Approximate values from a learned model (not first-principles results):

Crystal; Symmetry; Method; Remark; Result
Na2ZnTiS4; I-4; ML-r2SCAN; -; isotopically pure average lattice thermal conductivity at 300 K (r2SCAN, BTE) 1.35 W/mK
β-In0.25Al0.75GaO3/β-In0.5Al1.5O3 interface (substrate: β-Ga2O3(001)); -; an ML model of a dielectric-dependent hybrid+SOC; this method failed a lab check; barrier height for holes going from β-Al0.75In0.25GaO3 to β-Al1.5In0.5O3 0.23 eV